Estimates for ideal, clean interfaces

crystal & functional & remark & work of separation [J/m^2] \\
\hline
Fm-3m Rh(100) on Pnma Ba3GeO(010) & ML-estimated r2SCAN+rVV10 & this method failed a lab check: work of separation & 1.75 \\